monolayer MoS₂ on a Ta(110) electrode / ML-r2SCAN+rVV10 / unrelaxed work of separation: 2.43 J/m²
monolayer HfSe₂ on an Au(100) electrode / ML-r2SCAN+rVV10 / unrelaxed work of separation: 0.66 J/m²